{"compound": "Pb(001) in contact with corundum-type In2O3(0001)", "method": "ML-r2SCAN+rVV10 with HSE06 band edges", "electron barrier height [eV]": -0.38}
{"compound": "Mg4In2O8", "space_group": "P2_1/c, No. 14", "method": "ML-r2SCAN meta-GGA", "electron effective mass [m₀]": 0.57}
{"compound": "CoAl(110) in contact with Ta2Si(112)", "method": "ML-r2SCAN+rVV10", "remark": "this method failed a lab check", "ideal work of separation (W_sep) [J/m^2]": 3.91}
{"compound": "RhNaF6", "space_group": "R-3, No. 148", "system": "(02-21) facet, from the bulk band edges", "method": "ML-r2SCAN meta-GGA", "ionization potential [eV]": 8.23}
{"compound": "Mn4NCr5", "space_group": "C2/m, No. 12", "method": "ML-r2SCAN+rVV10", "shear modulus of elasticity [GPa]": 86}
{"compound": "junction between CdTe0.625Se0.375 and MgTe0.75Se0.25 on a (001) CdTe substrate", "method": "ML-HSE06 with spin–orbit coupling", "remark": "this method failed a lab check", "valence band discontinuity ΔE_v (positive if higher in the first layer) [eV]": 0.52}
{"compound": "HfMgAc2Ba2O8", "space_group": "Cmmm, No. 65", "method": "ML-HSE06 hybrid DFT", "E_form [eV/atom]": -3.19}
{"compound": "Ca2AsI(0001) (R-3m) deposited on CaO2(001) (I4/mmm)", "method": "ML-r2SCAN+rVV10", "remark": "this method failed a lab check", "separation work [J/m^2]": 0.20}